To the reader: each result here is what a machine-learned model estimates the named functional would give, not a calculation or measurement. Some random noise has been added.

Property: segregation energy (negative when the best interface site is more stable than a site inside the semiconductor); system: a substitutional C atom placed at the Hf2Si (CuAl2 type)-on-Ge(001) interface (remark: an idealized interface); ML-predicted r2SCAN value: about -2.1 eV.
For a single Zn interstitial at the buried interface of BaSi6 (relaxed from COD 8103027)-covered Si(001) (remark: an idealized interface), we find the ML-predicted r2SCAN segregation energy to be -1.3 eV.
ML-predicted r2SCAN interface segregation energy (lowest-energy interface site minus semiconductor bulk site) for one Mo atom in an interstitial position at an interface site in the RhGa/Si(001) stack (remark: an idealized interface): -2.0 eV.
Based on ML-predicted r2SCAN, the dopant segregation energy for P on the Ge sublattice where Pt2Ge (Fe2P type) meets Ge(001) (remark: an idealized interface) is estimated at about -1.3 eV.
At the ML-predicted r2SCAN level, the minimum segregation energy (interface minus semiconductor interior, at the most favourable site) for the B_i defect at the SiGe(110) face beneath a layer of TaSi2 (CrSi2 type) (remark: an idealized interface) is -2.99 eV.
For a single P atom replacing Si at the NbPt2/SiGe(110) interface (remark: an idealized interface), the segregation energy (best interface site versus semiconductor bulk, negative values favour pile-up) at the ML-predicted r2SCAN level of theory is -1.0 eV.
If you need the segregation energy for an interstitial Cu atom at the interface of Ca on Si(110) (remark: an idealized interface), ML-predicted r2SCAN gives -1.95 eV.
Modelling a substitutional In atom in the interfacial region of Lu/SiGe(001) (remark: an idealized interface) with ML-predicted r2SCAN, one finds that the segregation energy (dopant energy at the best interface site minus that inside the semiconductor) is about -0.02 eV.
The table lists the ML-predicted r2SCAN best-site segregation energy for the Au interstitial at the interface between ScAg and Si(110) (remark: an idealized interface) as about -3.1 eV.
ML-predicted r2SCAN puts the bulk-to-interface segregation energy for In substituting for Si at the SiGe(110) face beneath a layer of WSi2 (remark: an idealized interface) at about -1.15 eV.
Density functional theory with ML-predicted r2SCAN puts the segregation energy (minimum dopant energy over interface sites minus its energy within the semiconductor) for an extra Nb atom between lattice sites placed at the MoSi2-on-Ge(111) interface (remark: an idealized interface) at about -3.22 eV.
The value we adopt for the ML-predicted r2SCAN segregation energy (dopant energy at the best interface site minus that inside the semiconductor) of a single Cu interstitial where amorphous Al2Hf2O7 meets Si(001) (remark: an idealized interface; a learned potential made the glass) is -0.3 eV.
Q: What is the ML-predicted r2SCAN segregation energy per dopant atom for the NiGe/Si(110) interface with an extra B atom between lattice sites (remark: an idealized interface)? A: about -3.5 eV.
